Task: estimate the ML-r2SCAN result for B2NiRu5Sc2 [No. 127].
Answer: predicted band gap 0.0 eV

Task: estimate the ML-r2SCAN+U result for Cs4PdNi2RhO8 [Cm].
Answer: shear modulus 15 GPa

Q: What does ML-r2SCAN+rVV10 and HSE06 give for Al4Ga6Si5S25 [P21/c]?
A: The electronic permittivity is 4.7.

Q: What does ML-r2SCAN give for ScHfAl [P63/mmc]?
A: The resistivity at 300 K is 45 μΩ cm.